Calculated results with some random noise added

The magnesium–nitrogen complex (MgZn–NO) in zincite (ZnO) was studied in approximate HSE06 hybrid DFT, where its Eb (positive means attraction) for Fermi energy at the conduction band edge equals -0.48 eV. The sulfur–hydrogen complex (S(C)–H(i)) in 4H-SiC was studied in approximate HSE06 hybrid DFT (remark: S_C–H_i(+3) is lower with its parts further apart), where its Eb (positive means attraction) for (S(C)-H(i))^+3 formed from S(C)^+2 + H(i)^+1 equals -0.84 eV. Within approximate HSE06 hybrid DFT, the arsenic–hydrogen complex (As(Ga)–H(i)) in zinc-blende GaAs is found to have an Eb (positive means attraction) for neutral defects of 1.47 eV. Within approximate HSE06 hybrid DFT, the aluminum–magnesium complex (AlZn–MgZn) in Ga1 In1 O4 Zn1 (space group P2/m, #10) (atomically ordered alloy) is found to have an Eb (positive means attraction) for Fermi energy at the valence band edge of 0.32 eV.